Estimates only: a machine-learned model predicted what each named method would give, and no value below is a calculation or measurement. Some random noise has been added.

Surrogate r2SCAN predicts the dopant segregation energy (best interface site relative to the semiconductor interior, negative if the interface is preferred) for an extra Li atom between lattice sites at the boundary between Si(001) and a film of HfRu (remark: an idealized interface) to be about -0.6 eV.
We consider an interstitial Li atom placed at the LaGe-on-Si(001) interface (remark: an idealized interface), for which the surrogate r2SCAN energy of segregation (dopant at the optimal interface site minus dopant in the semiconductor) is -0.7 eV.
Next is substitutional C on the Ge site located at the Ge(001)/ZrGe2 boundary (remark: an idealized interface), where surrogate r2SCAN puts the interface segregation energy at about -0.4 eV.
Entry for one Al atom in an interstitial position where PtGe2 meets Ge(111) (remark: an idealized interface): surrogate r2SCAN segregation energy = about -2.6 eV.
With the surrogate r2SCAN functional, the segregation energy (best interface site versus semiconductor bulk, negative values favour pile-up) for As at a site normally held by Si in the interfacial region of amorphous Y2O3/Si(001) (remark: an idealized interface; a learned potential made the glass) works out to about -0.3 eV.
For reference, the surrogate r2SCAN segregation energy (energy change on moving the dopant from inside the semiconductor to its most stable interface site) for the CoSi2/Si(110) heterointerface hosting a single Co interstitial (remark: an idealized interface) is about -2.1 eV.
Note that the surrogate r2SCAN best-site segregation energy (interface minus semiconductor interior) for the Cr interstitial placed at the EuSi2-on-Si(001) interface (remark: an idealized interface) is -2.66 eV.
The bulk-to-interface segregation energy that surrogate r2SCAN assigns to Cl at an interstitial site at the boundary between Ge(001) and a film of Sr (fcc) (remark: an idealized interface) is -6.36 eV.
This section concerns In on a host lattice site at the Si(001) face beneath a layer of Nb3Sn (remark: an idealized interface), whose energy of segregation (dopant at the optimal interface site minus dopant in the semiconductor) in surrogate r2SCAN is -1.3 eV.
In the case of the RuO2/Ge(001) interface with the H_i defect (remark: an idealized interface), the interface segregation energy from surrogate r2SCAN is -1.7 eV.
For Sb on the Si sublattice at the interface of Si(111) with an overlayer of Ni2B (relaxed from COD 1511265) (remark: an idealized interface), surrogate r2SCAN gives the dopant segregation energy (best interface site relative to the semiconductor interior, negative if the interface is preferred) as -0.6 eV.
Within surrogate r2SCAN, the interface segregation energy (referenced to the dopant inside the semiconductor, negative if the best interface site attracts it) for an interstitial O atom at the boundary between Si(001) and a film of amorphous Mg0.8Al0.2O1.1 (remark: an idealized interface; a learned potential made the glass) comes to -1.1 eV.
The best-site segregation energy (interface minus semiconductor interior) obtained with surrogate r2SCAN for the Cr3Ga/Si(001) heterointerface hosting S on the Si sublattice (remark: an idealized interface) is -1.9 eV.
